Surrogate-model predictions

Q: What does ML-estimated r2SCAN+rVV10 give for I4/mcm Ta2Ni(110) on Pm-3m VTc(111)?
A: The work of separation is 5.3 J/m².